InP(110)/AlAs(110) interface by ML-r²SCAN+rVV10 (remark: this method failed a lab check) → work of separation (WoS) 1.83 J m⁻²
P-3m1 HfS2(0001) on C2/c Cu6Sn5(110) by ML-r²SCAN+rVV10 (remark: this method failed a lab check) → work of separation (WoS) 0.64 J m⁻²
hexagonal NbN(101̄1)/ZnCl₂(010) interface by ML-r²SCAN+rVV10 (remark: this method failed a lab check) → work of separation (WoS) 1.96 J m⁻²
CdF₂(110)/PtIn₂(111) interface by ML-r²SCAN+rVV10 (remark: this method failed a lab check) → work of separation (WoS) 1.08 J m⁻²
Ti(0001)/VFeSb(110) interface by ML-r²SCAN+rVV10 (remark: this method failed a lab check) → work of separation (WoS) 4.23 J m⁻²
TaAs₂(201̄)/SrMg₂N₂(0001) interface by ML-r²SCAN+rVV10 (remark: this method failed a lab check) → work of separation (WoS) 1.02 J m⁻²
V₂AlC(0001)/InSe(0001) [P6̄m2] interface by ML-r²SCAN+rVV10 (remark: this method failed a lab check) → work of separation (WoS) 2.06 J m⁻²
Ibam V6Si5(110) on Fm-3m LiI(100) by ML-r²SCAN+rVV10 (remark: this method failed a lab check) → work of separation (WoS) 0.52 J m⁻²